ML-r2SCAN+rVV10 predicts that a film of SrSe(100) on ScTaO4(010) (remark: this method failed a lab check) has a work per unit area to separate the interface into two free surfaces of 0.67 J m⁻². ML-r2SCAN+rVV10 predicts that a film of YMg(100) on CdF2(110) (remark: this method failed a lab check) has a work per unit area to separate the interface into two free surfaces of 4.11 J m⁻². ML-r2SCAN+rVV10 gives a film of NaBr(100) on InS(100) (remark: this method failed a lab check) a work per unit area to separate the interface into two free surfaces of 0.17 J m⁻². ML-r2SCAN+rVV10 predicts that a film of Mg2NF(001) on hexagonal GaN(11-20) (remark: this method failed a lab check) has a work per unit area to separate the interface into two free surfaces of 2.39 J m⁻². ML-r2SCAN+rVV10 gives F-43m TmNiSb(110) on P4mm BaTiO3(100), fit 2 (remark: this method failed a lab check) a work per unit area to separate the interface into two free surfaces of 1.66 J m⁻². ML-r2SCAN+rVV10 predicts that a film of Rb2TeCl6(110) on InGaP2(112) [zincblende (110)] (remark: this method failed a lab check) has a work per unit area to separate the interface into two free surfaces of 0.41 J m⁻². ML-r2SCAN+rVV10 predicts that P4/mmm CoPt(001) on P42/mnm SnO2(101) (remark: this method failed a lab check) has a work per unit area to separate the interface into two free surfaces of 2.80 J m⁻². ML-r2SCAN+rVV10 predicts that a film of NdRhO3(100) on AlGaN2(100) [wurtzite (11-20)] (remark: this method failed a lab check) has a work per unit area to separate the interface into two free surfaces of 2.66 J m⁻². ML-r2SCAN+rVV10 predicts that Pbam Ti9Se2(010) on P63/mmc MoSe2(0001) (remark: this method failed a lab check) has a work per unit area to separate the interface into two free surfaces of 0.80 J m⁻². ML-r2SCAN+rVV10 gives P4/nmm SmSF(001) on Fm-3m Cs2PbCl6(100) (remark: this method failed a lab check) a work per unit area to separate the interface into two free surfaces of 0.16 J m⁻². ML-r2SCAN+rVV10 gives P-62m CaAgP(10-10) on I4/mmm Pr2O2Te(101) (remark: this method failed a lab check) a work per unit area to separate the interface into two free surfaces of 1.29 J m⁻². ML-r2SCAN+rVV10 gives I41/a NbO2(100) on F-43m InP(111)B (remark: this method failed a lab check) a work per unit area to separate the interface into two free surfaces of 0.89 J m⁻².